Estimates from a network trained on simulations for possibly hypothetical materials (not calculations)

When FrTl2NbS4 (I-42m, tetragonal) is calculated with ML-HSE06, the predicted band gap is 3.07 eV.
When C28H34CdN6O10 (P-1) is calculated with ML-HSE06, the predicted band gap is 3.88 eV.
When Na4WO5 (C2/c, monoclinic) is calculated with ML-HSE06, the predicted band gap is 5.06 eV.
When La2CrSeO6 (I4/mmm) is calculated with ML-GW (G0W0 from HSE06), the predicted band gap is 2.47 eV.
When BeP15 (P-1, triclinic) is calculated with ML-HSE06, the predicted band gap is 1.12 eV.
We ran ML-HSE06 on Ba2Mg2Be2B3As4N3 (P-1, triclinic) and found that its predicted band gap is 1.55 eV.
When Zr(TeO3)2 (C2/m, monoclinic) is calculated with ML-G0W0 with spin-orbit coupling, the predicted band gap is 4.85 eV.
We ran ML-HSE06 on Ba4Mn4Be3Rh6O22 (C2/c) and found that its predicted band gap is 2.31 eV.
When ScLu2O3N (Pnma) is calculated with ML-HSE06, the predicted band gap is 3.25 eV.
When CoMoPoO6 (P21212, orthorhombic) is calculated with ML-HSE06, the predicted band gap is 3.11 eV.
When Mg3AuCu (Im-3m, cubic) is calculated with ML-HSE06, the predicted band gap is 0.00 eV.
We ran ML-HSE06 on Ca2Mg5Zn5O12 (C2/c, monoclinic) and found that its predicted band gap is 4.02 eV.
When BaCaZnWO6 (F-43m, cubic) is calculated with ML-HSE06, the predicted band gap is 4.47 eV.
We ran ML-HSE06 on RaBa11Te4O24 (Pmn21) and found that its predicted band gap is 4.40 eV.
When Na2MgZnP2 (P-6m2, hexagonal) is calculated with ML-DD-r²SCANH with spin-orbit coupling, the predicted band gap is 1.97 eV.
When LiNbSBr4 (C2) is calculated with ML-HSE06+D3, the predicted band gap is 2.49 eV.
We ran ML-HSE06 on CdAg6F12 (R-3m) and found that its predicted band gap is 0.00 eV.
When MgAlSn4 (P21/c, monoclinic) is calculated with ML-HSE06, the predicted band gap is 0.00 eV.
When Be2Tl2CdHgS7 (P-3m1, trigonal) is calculated with ML-HSE06, the predicted band gap is 1.02 eV.
When BaIF5 (Cm, monoclinic) is calculated with ML-PBE0, the predicted band gap is 5.66 eV.
When Cd3As4O12Br2 (P-3, trigonal) is calculated with ML-HSE06, the predicted band gap is 3.41 eV.
When CdP3COF18 (P1) is calculated with ML-HSE06, the predicted band gap is 5.24 eV.
When Sr5ZrTi4O15 (R-3m) is calculated with ML-HSE06, the predicted band gap is 3.55 eV.
When Ba8V7O22 (R-3m, rhombohedral) is calculated with ML-G0W0 with spin-orbit coupling, the predicted band gap is 1.75 eV.